Ca3Hf2O7 (space group Cmc21) was studied in ML-r²SCAN, where its energy-harvesting figure of merit FOM_max equals 1.83 GPa.